Machine-learning estimates, not calculations

P4/mmm TaRu(101) on I-42d AgGaS2(110); ML-estimated r2SCAN+rVV10 (remark: this method failed a lab check: work of separation); work of separation 2.39 J/m²
indium nitride (11-20)/titanium nickel tin (100); ML-estimated r2SCAN+rVV10; work of separation 3.03 J/m²
Pd4Se (100)/titanium (0001); ML-estimated r2SCAN+rVV10; work of separation 5.37 J/m²
antimony (0001)/NbIr (101); ML-estimated r2SCAN+rVV10; work of separation 1.67 J/m²
PtIn2 (111)/lutetium (0001); ML-estimated r2SCAN+rVV10; work of separation 2.59 J/m²
Fd-3m Co3O4(100) on Pbca PdSe2(001); ML-estimated r2SCAN+rVV10; work of separation 0.95 J/m²
P63/mmc AuSn(0001) on Cmcm ScGe(001); ML-estimated r2SCAN+rVV10; work of separation 2.14 J/m²
P63/mmc Sr(0001) on Fd-3m HfW2(100); ML-estimated r2SCAN+rVV10; work of separation 2.28 J/m²
P-62m TaN(10-11) on Pm-3n Nb3Au(110); ML-estimated r2SCAN+rVV10; work of separation 4.31 J/m²
film of cerium (001) on rock salt-type titanium nitride (001); ML-estimated r2SCAN+rVV10 (remark: this method has passed no lab check, and failed one on pairs that react); work of separation 2.16 J/m²
Ti3AlN (100)/dicobalt boride (211); ML-estimated r2SCAN+rVV10; work of separation 4.2 J/m²
hafnium diboride (10-11)/Ta2GaC (0001); ML-estimated r2SCAN+rVV10; work of separation 4.74 J/m²
tantalum digermanide (0001)/Ta3B2 (110); ML-estimated r2SCAN+rVV10; work of separation 4.47 J/m²
In(101) on SiC(10−10) (4H structure); ML-estimated r2SCAN+rVV10 (remark: this method failed its lab check); work of separation 2.12 J/m²
film of CuZn (110) on YB-terminated aluminium diboride-type yttrium diboride (11−21); ML-estimated r2SCAN+rVV10 (remark: this method has passed no lab check, and failed one on pairs that react); work of separation 2.63 J/m²
NbIr (100)/SrPd2 (111); ML-estimated r2SCAN+rVV10; work of separation 2.64 J/m²
Pd2Ge (10-10)/LaAsTe (101); ML-estimated r2SCAN+rVV10 (remark: this method failed a lab check: work of separation); work of separation 1.32 J/m²
P2/c InTaO4(010) on Pbca HfO2(010); ML-estimated r2SCAN+rVV10; work of separation 2.88 J/m²
calcium magnesium nitride (0001)/MgO2H2 (0001); ML-estimated r2SCAN+rVV10; work of separation 0.97 J/m²
cobalt aluminide (110)/HfIr3 (111); ML-estimated r2SCAN+rVV10; work of separation 4.75 J/m²
Ir4Si5 (001)/cubic cadmium sulfide (110); ML-estimated r2SCAN+rVV10 (remark: this method failed a lab check: work of separation); work of separation 1.46 J/m²
titanium aluminide (001)/Ta3B2 (111); ML-estimated r2SCAN+rVV10; work of separation 5.17 J/m²
Fm-3m CeO2(110) on I41/a CaMoO4(001); ML-estimated r2SCAN+rVV10; work of separation 0.96 J/m²
Pnma MoGe2(101) on Fm-3m Li3Sb(100); ML-estimated r2SCAN+rVV10 (remark: this method failed a lab check: work of separation); work of separation 1.57 J/m²
P4/mmm TiAl(101) on R-3m NaInSe2(11-20); ML-estimated r2SCAN+rVV10 (remark: this method failed a lab check: work of separation); work of separation 1.8 J/m²
film of chromium (110) on scheelite-type YLF (112); ML-estimated r2SCAN+rVV10 (remark: this method failed a lab check: a work of adhesion's change between two substrates); work of separation 0.83 J/m²
Nb3S4 (11-20)/trimolybdenum silicide (100); ML-estimated r2SCAN+rVV10; work of separation 2.3 J/m²
film of rhenium (0001) on β-NaFeO2-type lithium gallate (010); ML-estimated r2SCAN+rVV10 (remark: this method failed a lab check: a work of adhesion's change between two substrates); work of separation 1.61 J/m²
hexagonal zinc sulfide (10-10)/hafnium diselenide (0001); ML-estimated r2SCAN+rVV10; work of separation 0.3 J/m²
sodium bismuthate (0001)/silver cobalt oxide (0001); ML-estimated r2SCAN+rVV10; work of separation 1.6 J/m²
RbO (011)/scandium niobate (110); ML-estimated r2SCAN+rVV10; work of separation 0.34 J/m²
fcc cobalt (111)/samarium oxysulfide (0001); ML-estimated r2SCAN+rVV10 (remark: this method failed a lab check: work of separation); work of separation 1.72 J/m²